Learned estimates of DFT results for known or invented materials:

At the ML-r²SCAN+D3 level, a-Se0.3S0.28Ge0.18Si0.13Ga0.11 (remark: a learned potential made the glass) shows a predicted band gap E_g excluding band-tail states of 2.01 eV.
At the ML-r²SCAN+rVV10 level, Pnma NiGe(011) on P-6m2 GaSe(0001), fit 2 (remark: this method failed a lab check) shows a work of separation of 0.36 J/m2.
At the ML-r²SCAN level, a film of WSi2 on Ge(100) shows an interface energy of 1.92 J/m2.
At the ML-r²SCAN+rVV10 with HSE06 band edges level, CuAu(101) on Hf-ended SrHfO3(010) (orthorhombic perovskite structure) shows an electron barrier height of 2.83 eV.
At the ML-r²SCAN+rVV10 level, orthorhombic AgAsSe [#29] shows a shear modulus μ of 12.4 GPa.
At the ML-HSE06 level, Ga2TcAg2I5Br7 [Pmm2] shows a predicted E_g of 1.69 eV.
According to ML-PBEsol, the (111) facet of tetragonal CaNiSb2 [#129] has a work function φ of 4.12 eV.
According to ML-r²SCAN, the (11-20) facet of trigonal BaBi2RhH8 [#164] has a surface energy σ of 0.18 J/m2.
According to ML-r²SCAN, rhombohedral Sr4B6O13 [#167] (temperature: 300) has an average lattice thermal conductivity κ_L at room temperature without isotope scattering (Boltzmann transport equation, r2SCAN) of 1.12 W/m·K.
According to ML-r²SCAN+rVV10, amorphous Ge40Te21Ag16Se23 (remark: a learned potential made the glass) has a ΔE_form of 0.00 eV per atom.
At the ML-r²SCAN level, a film of ScGa3 on ZnO(10-10) shows an interface energy of -2.49 J/m2.
According to ML-r²SCAN, Au-doped Ta at 550 K has a ΔG_seg (bulk → GB) of -0.55 eV.
At the ML-r²SCAN level, Sn3Zr2In3 [Pmmm] shows a predicted E_g of 0.00 eV.
According to ML-r²SCAN, a film of Hf2Si on Ga2AsP(001) has an interface energy of 0.48 J/m2.
According to ML-HSE06, rhombohedral Na2TiPoO6 [#146] has a predicted E_g of 3.00 eV.
At the ML-r²SCAN level, the (10-12) facet of hexagonal Co3Al [#194] shows a surface energy σ of 2.19 J/m2.
According to ML-r²SCAN with HSE06's shift, amorphous indium yttrium boron oxynitride (In0.7Y0.21B0.09O0.704N0.531) (remark: a learned potential made the glass; this method failed a lab check) has a predicted Tauc gap of 2.06 eV.
At the ML-r²SCAN level, α-PbO2-type ZnF2 shows an electronic dielectric constant of 2.46.
At the ML-r²SCAN level, the (213) surface of Hg4BeS5 [I-4] (from the bulk band edges) shows an IP of 5.87 eV.
According to ML-HSE06 + SOC, the In0.1875Al0.6875Ga0.125N/Ga0.5625Al0.4375N heterojunction, strained to GaN (10−10) (remark: this method failed a lab check) has a valence band step from the second layer to the first layer of -0.05 eV.
According to ML-r²SCAN+U, orthorhombic Mg5Bi2O8 [#71] has a shear modulus μ of 58 GPa.
According to ML-r²SCAN+rVV10 with HSE06 band edges, Amm2 KNbO3(100) on C2/m Ga2O3(100) has a valence band step from the substrate to the film of -0.07 eV.
At the ML-r²SCAN level, trigonal SrZr3Ti2MoO14 [#163] shows an ε_s of 38.0.
At the ML-r²SCAN+rVV10 with HSE06 band edges level, Nb(100)/monolayer GeS (remark: this method failed a lab check) shows an electron barrier height of 1.15 eV.